Sn0.5Ge0.51Te, ML-estimated lattice thermal conductivity κ_L: 1.61 W/(m K) (RT)
Al3Ni is characterized by a room-temperature ML-estimated lattice thermal conductivity of 3.95 W m⁻¹ K⁻¹.